Q: What does ML-DFT-r2SCAN give for Hf2Y2Ge in #12?
A: The intensity reflection coefficient at 550 nm is 48.7 %.

Q: What does ML-DFT-r2SCAN give for Ta2ZnO6 in #150?
A: The vibrational Helmholtz free energy at 600 K is -44 meV per atom.

Task: estimate the ML-DFT-r2SCAN result for SnAlPt3Nb3 in #146.
Answer: intensity reflection coefficient at 633 nm 54.9 %

Task: estimate the ML-DFT-r2SCAN result for the (112) surface of NaS2 in I-42d (from the bulk band edges).
Answer: E_vac − E_CBM 2.72 eV

Task: estimate the ML-DFT-r2SCAN result for Zn3In24H40 in Cm.
Answer: net magnetic moment μ 0.000 μB/atom

Q: What does ML-DFT-r2SCAN give for MgSiAsP in #24?
A: The double refraction is 0.064.

Q: What does ML-r2SCAN+rVV10 give for Sn7InCd2Sb3 in #11?
A: The lowest free-carrier plasma energy is 1.93 eV.

Q: What does ML-DFT-r2SCAN give for a neutral Ag monovacancy in CrAgF6 in #2 (Ag-rich conditions)?
A: The ΔE_f without atomic relaxation is 4.30 eV.

Q: What does ML-DFT-r2SCAN give for NiTl2GeO5 in #12?
A: The spin polarisation P(E_F) is 10 %.

Task: estimate the ML-r2SCAN+rVV10 result for Be3HgSe4 in Pmn21.
Answer: frequency of the highest longitudinal optical (LO) mode at the Γ point 563 cm-1

Q: What does ML-r2SCAN + spin-orbit coupling give for Ba2YSbO6 in R-3?
A: The conduction-band spin-splitting coefficient α is 0.0000 eV Å.

Q: What does ML-DFT-r2SCAN give for HfCuAs2O7 in #5?
A: The spacing between the uppermost valence band and the next one of like spin is 0.374 eV.

Q: What does ML-r2SCAN+rVV10 give for Li5GeAs3 in #62 (T = 300 K)?
A: The median velocity of the phonons responsible for heat conduction is 2.42 km/s.

Q: What does ML-r2SCAN+rVV10 with HSE06 band edges give for a Fe-on-Te substitution in SnInTe3 in #162 (under the most favorable growth conditions for the defect) (remark: further charges may be stable)?
A: The ΔE_f(q = +2) with the Fermi energy at the VBM is 1.66 eV.

Task: estimate the ML-r2SCAN+rVV10 result for non-crystalline Ge-Hf-Si-O (cation ratio Ge:Hf:Si = 55:28:17) (remark: a learned potential made the glass).
Answer: mean bond length ⟨d⟩ 1.858 Å

Q: What does ML-DFT-r2SCAN give for Ca6Sr6Ba in #191?
A: The RMS Fermi velocity is 2.63 ×10⁵ m/s.